{"formula": "As impurity in Ir at T = 400 K", "xc": "ML-DFT (r2SCAN)", "segregation free energy at grain boundaries (ΔF_seg) [eV]": -1.17}
{"formula": "Ni impurity in Ir at T = 400 K", "xc": "ML-DFT (r2SCAN)", "segregation free energy at grain boundaries (ΔF_seg) [eV]": -0.23}
{"formula": "I impurity in Ni at T = 900 K", "xc": "ML-DFT (r2SCAN)", "segregation free energy at grain boundaries (ΔF_seg) [eV]": -1.30}
{"formula": "Cr impurity in Pt at T = 600 K", "xc": "ML-DFT (r2SCAN)", "segregation free energy at grain boundaries (ΔF_seg) [eV]": 0.07}
{"formula": "As impurity in W at T = 850 K", "xc": "ML-DFT (r2SCAN)", "segregation free energy at grain boundaries (ΔF_seg) [eV]": -1.82}
{"formula": "Bi impurity in Ru at T = 650 K", "xc": "ML-DFT (r2SCAN)", "segregation free energy at grain boundaries (ΔF_seg) [eV]": -1.04}
{"formula": "Sc in Al at 800 K", "xc": "ML-DFT (r2SCAN)", "segregation free energy at grain boundaries (ΔF_seg) [eV]": -0.36}
{"formula": "F impurity in Ni at T = 550 K", "xc": "ML-DFT (r2SCAN)", "segregation free energy at grain boundaries (ΔF_seg) [eV]": -1.46}
{"formula": "Cr impurity in Ru at T = 800 K", "xc": "ML-DFT (r2SCAN)", "segregation free energy at grain boundaries (ΔF_seg) [eV]": -0.18}
{"formula": "Sn impurity in W at T = 600 K", "xc": "ML-DFT (r2SCAN)", "segregation free energy at grain boundaries (ΔF_seg) [eV]": -1.55}
{"formula": "K impurity in Pd at T = 750 K", "xc": "ML-DFT (r2SCAN)", "segregation free energy at grain boundaries (ΔF_seg) [eV]": -0.93}
{"formula": "N in Co at 550 K", "xc": "ML-DFT (r2SCAN)", "segregation free energy at grain boundaries (ΔF_seg) [eV]": -0.64}